Surrogate-model predictions

## hafnon, HfSiO4, Mo on Si's site next to a vacancy of Hf
estimated HSE06 results
remark: shallow levels aren't counted
charge transition level (+3/+2) below the conduction band minimum: 7.11 eV